Sr$_3$Ca$_4$Fe$_9$Rh$_8$ [P6$_3$/mmc] / ML-r2SCAN meta-GGA / states at Fermi level 0.52 per eV per atom